Estimates from a network trained on simulations for materials that may not exist (not simulated directly):

Within ML-r2SCAN+rVV10, the Co1 O2 Y4(0001) surface (R-3m) is found to have a surface energy of 1.09 J/m2.
β-Ga2O3/β-AlGaO3 on β-Al1.5In0.5O3(010) was studied in an ML model of a dielectric-dependent hybrid + spin-orbit coupling (remark: this method failed a lab check), where its hole barrier from the first layer into the second equals 0.00 eV.
Cs1 Er1 O7 P2 (P2₁/c) was studied in ML-r2SCAN meta-GGA, where its electronic permittivity equals 2.57.
Within ML-r2SCAN+rVV10, melt-quenched amorphous ZrO₀.₂₉N₁.₁₄ (remark: a learned potential made the glass) is found to have a formation energy of -2.11 eV/atom.
Within ML-r2SCAN+rVV10, Ti₂GaC(0001) [P6₃/mmc]/GaAs(110) [F-43m] (remark: this method failed a lab check) is found to have a work of separation of 3.12 J/m².
Within ML-HSE06 hybrid DFT, Ba1 O4 Rb2 Sn2 (Cm) is found to have an estimated band gap of 2.49 eV.
Within ML-r2SCAN+U, Cu1 Ga1 O4 Sc1 (Imma) is found to have a shear modulus of 71 GPa.
Within ML-r2SCAN+rVV10, Ca4Bi2Te (I-42d) is found to have a mean electron effective mass of 1.46 m_e.
Within ML-r2SCAN with HSE06's shift, amorphous Zr68Hf22Nb10 oxide (remark: a learned potential made the glass; this method failed a lab check) is found to have an estimated Tauc gap of 4.58 eV.
As4 Nb4 S11 Se2 (P3m1) was studied in ML-r2SCAN+rVV10, where its bulk modulus equals 35.6 GPa.
Within ML-r2SCAN+rVV10, a-Sc₅₄Ta₄₆ (1.698 g/cm3) (remark: a learned potential made the glass) is found to have a Young's modulus of 67 GPa.
melt-quenched amorphous HfO₂-SrO-Sc₂O₃ (30.6 mol% SrO and 9.3 mol% Sc₂O₃, balance HfO₂) was studied in ML-r2SCAN with HSE06's shift (remark: a learned potential made the glass; this method failed a lab check), where its estimated Tauc gap equals 5.50 eV.
Within ML-r2SCAN meta-GGA, Ir7 O2 Tl1 (I4/mmm) is found to have an estimated band gap of 0.00 eV.
melt-quenched amorphous PbO-doped HfO₂ (4 mol% PbO) was studied in ML-r2SCAN with HSE06's shift (remark: a learned potential made the glass; this method failed a lab check), where its estimated Tauc gap equals 5.03 eV.
Mg3 Nb1 Sc8 Zn4 (Pmmm) was studied in ML-r2SCAN meta-GGA, where its estimated band gap equals 0.00 eV.
C2 Cu1 Fe1 O6 (P-1) was studied in ML-r2SCAN+U and HSE06, where its electronic permittivity equals 3.52.